Formula & Space group & Theory & Magnetisation μ$_{0M}$ [T] \\
\hline
triclinic CoGa$_{2}$Li$_{5}$O$_{8}$ & P$\bar{1}$ & ML-r²SCAN+U & 0.01 \\